A fitted model's guesses for materials that may not exist (not first-principles results):

BaHCl(001) covered by SiGe(110) was studied in ML-r2SCAN+rVV10 with HSE06 band edges, where its valence offset (film less substrate) equals 1.82 eV.
Within ML-r2SCAN+rVV10 with HSE06 band edges, Pnma Sb2S3(100) on Fm-3m GeTe(110) is found to have a valence offset (film less substrate) of -1.55 eV.